A fitted model's guesses for known or invented materials (not calculations).

Compound & Method & Remark & Ec − EF at the interface [eV] \\
\hline
Ta2Ni(211) [I4/mcm]/Al2O3(0001) [R-3c] & ML-r2SCAN+rVV10 with HSE06 band edges & this method failed a lab check & 3.87 \\
Ir(100) [Fm-3m]/InAs(110) [F-43m] & ML-r2SCAN+rVV10 with HSE06 band edges & this method failed a lab check & -0.50 \\
NbP(001) [I41md]/AlVO4(010) [Pbcn] & ML-r2SCAN+rVV10 with HSE06 band edges & this method failed a lab check & 0.41 \\
SrPd5(10-10) [P6/mmm]/ZrO2(110) [P21/c] & ML-r2SCAN+rVV10 with HSE06 band edges & this method failed a lab check & 1.79 \\